Neural-network predictions for known or invented materials:

Formula; Space group; Case; Functional; Remark; Result
S-As glass (23 at.% As, balance S); -; -; ML-r2SCAN+D3; a learned potential made the glass; energy of formation per atom 0.01 eV/atom
interface of β-(Al0.375Ga0.625)2O3 with β-(Al0.625Ga0.375)2O3 on β-Al0.5Ga1.5O3(010); -; -; an ML model of a dielectric-dependent hybrid with spin–orbit coupling; this method failed a lab check; conduction band lineup (β-Al1.25Ga0.75O3 measured from β-Al0.75Ga1.25O3) 0.53 eV
ZnMg2O4; P1; -; ML-HSE06 hybrid DFT; -; predicted band gap E_g 4.09 eV
Au(111) in contact with KBr(110); -; -; ML-r2SCAN+rVV10; this method failed a lab check; work of separation W_sep 0.44 J/m^2
Sc4Au3Cu; R-3m; neutral Au vacancy, Au-rich; ML-r2SCAN meta-GGA; -; defect formation enthalpy ΔH_f 2.06 eV
Ca6Ga5Au35N4; P63/mmc; -; ML-r2SCAN meta-GGA; -; ħω_p 3.31 eV
ordered Mg2Hf0.5Ti2.5O8; #8; -; ML-r2SCANh; -; enthalpy of formation -3.31 eV/atom
strontium germanate; #15; Y_Sr center, under the most favorable growth conditions for the defect; ML-r2SCAN with HSE06 band edges; further charges may be stable; formation energy for E_F in the middle of the band gap -0.52 eV
two-layer TiNbS4; -; -; ML-r2SCAN+rVV10; this method failed a lab check; ideal work of separation 0.349 J/m^2
Li5HfBiPt2S10; C2/c; -; ML-r2SCAN meta-GGA; without LO-TO splitting; ω_max(Γ) 380 cm⁻¹
Te-Ge-O glass (cation ratio Te:Ge = 70:30); -; -; ML-r2SCAN+rVV10; a learned potential made the glass; Young's modulus E 49.1 GPa
amorphous SiO2–HfO2 dielectric stack incorporating a layer of Eu–Ho–O with cation fractions of 50% Eu and 50% Ho; -; -; ML-r2SCAN meta-GGA; "a learned potential made the glass; this method failed a lab check; the HfO2 is largely crystalline"; V_t shift -0.395 V
CaRh6As4; #2; -; ML-r2SCAN meta-GGA; -; ρ(300 K) 88 uOhm cm
BaBi6O4(VO4)4; P-1; -; ML-HSE06 hybrid DFT; -; predicted band gap E_g 4.02 eV
NiAl on CdSe(10-10); -; -; ML-r2SCAN meta-GGA; -; energy per unit interface area 1.21 J/m^2
ZrVSb; #62; vacancy-mediated vanadium self-diffusion, path: the easiest; ML-r2SCAN on a learned potential's paths; -; migration barrier 1.48 eV